These notes report only estimates from a machine-learned model of what the named methods would give, not calculations or measurements. Some random noise has been added.

Property: bulk-to-interface transfer energy (dopant energy at the best interface site minus that in the semiconductor); system: the ReSi/SiGe(001) heterointerface hosting the Cu_i defect (remark: an idealized interface); ML-estimated r2SCAN value: -1.7 eV.
In this work, the dopant segregation energy for one Na atom in an interstitial position at the Si(001) face beneath a layer of amorphous Ta0.9Nb0.1O2.5 (remark: an idealized interface; a learned potential made the glass) at the ML-estimated r2SCAN level is about -3.0 eV.
We consider Bi on the Si sublattice in the interfacial region of Li/Si(001) (remark: an idealized interface), for which the ML-estimated r2SCAN bulk-to-interface segregation energy is about -0.7 eV.
System: Te substituting for Si sitting between the Hf5Si3 film and the Si(111) surface (remark: an idealized interface); functional: ML-estimated r2SCAN; solute segregation energy (energy with the dopant at its preferred interface site less that with it in the semiconductor): -1.7 eV.
Within the ML-estimated r2SCAN approximation, the segregation energy (final minus initial energy as the dopant leaves the semiconductor interior for the best interface site) for interstitial Zr at an interface site in the TaNi2Ga/Si(110) stack (remark: an idealized interface) takes the value -2.81 eV.
